Throughout this document, values are a machine-learned model's estimates of what the named functional would produce, not calculations or measurements. Some random noise has been added.

For a single Nb interstitial paired with Sr at a site normally held by Ga at nearest-neighbour distance in Ga2O3, ML-predicted HSE06 gives the binding energy (neutral pair relative to its separate neutral parts, positive if bound) as about 4.1 eV.
Density functional theory with ML-predicted r2SCAN puts the bulk-to-interface transfer energy (dopant energy at the best interface site minus that in the semiconductor) for the Al_i defect at the junction of Ir and Ge(001) (remark: an idealized interface) at -3.3 eV.
Within the ML-predicted HSE06 approximation, the sequential binding energy (energy with which the preformed neutral cluster holds one further neutral interstitial) for a complex of one vacancy and two Zn on adjoining lattice sites in germanium with a single C interstitial attached takes the value 4.1 eV.
Method: ML-predicted r2SCAN; property: segregation energy per dopant atom; structure: the Mo interstitial in the interfacial region of Pt2Si/SiGe(001) (remark: an idealized interface); value: -0.2 eV.
For the Al4V cluster in Si (Fd-3m), we find the ML-predicted HSE06 cluster binding energy (isolated neutral vacancy and dopants minus the neutral cluster) to be about 4.6 eV.
Modelling a single Ag atom replacing Si and the Li interstitial on neighbouring sites in Si with ML-predicted HSE06, one finds that the neutral complex binding energy is about 1.3 eV.
The entry for a pair of adjacent defects in diamond comprising the Cl_C substitutional defect and Ni at an interstitial site (remark: all defects neutral) records the ML-predicted HSE06 pairwise binding energy as 3.32 eV.
